# Machine-learning estimates for known or invented materials

With ML-HSE06, we obtain for cubic LiK₂AsF₆ (space group Fm3̄m) a predicted electronic band gap of 5.94 eV.
Calculations on rhombohedral Hf₃Ti₃Zn₄O₁₆ (space group R32) with ML-HSE06 yield a predicted electronic band gap of 4.66 eV.
Calculations on rhombohedral Be₂BO₃F (space group R32) with ML-HSE06 yield a predicted electronic band gap of 8.08 eV.
Calculations on monoclinic Au₆W₃Ga₂Ce₂O₂₄ (space group P2₁/c) with ML-DD-RSH-CAM with spin-orbit coupling yield a predicted electronic band gap of 2.40 eV.
With ML-HSE06, we obtain for orthorhombic Nb₈NiO₂₀ (space group Pmn2₁) a predicted electronic band gap of 0.64 eV.
Calculations on orthorhombic TiCs₂As₂ (space group Ibam) with ML-HSE06 with spin-orbit coupling yield a predicted electronic band gap of 0.92 eV.
Calculations on tetragonal SnLa₂MgC (space group P4/mmm) with ML-HSE06 yield a predicted electronic band gap of 0.00 eV.
Calculations on orthorhombic As₄S₃ (tetraarsenic trisulfide) (space group Pnma) with ML-HSE06+D3 yield a predicted electronic band gap of 2.80 eV.